Estimated by a model fitted to DFT

ML-estimated r2SCAN+rVV10 gives Pm-3m FeNi3(111) on P6/mmm YCu5(11-21) a separation work of 3.57 J m⁻².

ML-estimated r2SCAN+rVV10 gives ZrTe2(0001)/BeS(111)B (remark: this method failed a lab check: work of separation) a separation work of 0.41 J m⁻².

ML-estimated r2SCAN+rVV10 predicts that TaON(100)/BaMg2P2(0001) has a separation work of 1.03 J m⁻².

ML-estimated r2SCAN+rVV10 predicts that CrB4(100)/TiTe2(0001) has a separation work of 1.91 J m⁻².

ML-estimated r2SCAN+rVV10 predicts that Hf3Te2(001)/MoSi2(101) has a separation work of 0.52 J m⁻².

ML-estimated r2SCAN+rVV10 predicts that Cu2MgSiS4(110)/RuSb2(010) has a separation work of 0.46 J m⁻².

ML-estimated r2SCAN+rVV10 gives β-W(100)/GdAlO3(100) (remark: this method failed a lab check: work of separation) a separation work of 2.32 J m⁻².

ML-estimated r2SCAN+rVV10 predicts that HgCdTe2(100) [zincblende (110)]/Ca3WO6(010) has a separation work of 0.48 J m⁻².